Crystal, Symmetry, Case, Theory, Result
BiLi2SbO6, "P2/c, no. 13", (11-1) surface plane, an ML model of the study of adsorption in HSE06 (starting from r2SCAN's structures), Cl adsorption energy (HSE06) 0.08 eV
TlSc3B5, "Cmcm, no. 63", (010) surface plane, ML-r2SCAN, DFT-r2SCAN adsorption energy of atomic hydrogen -0.32 eV
F7Au, Pmmm, (001) surface, an ML model of the study of adsorption in HSE06 (starting from r2SCAN's structures), H adsorption energy (HSE06) -1.20 eV
Sr4TiTa3O12, P4/mmm, (101) surface, ML-r2SCAN, r2SCAN-calculated adsorption energy E_ads for CO -2.13 eV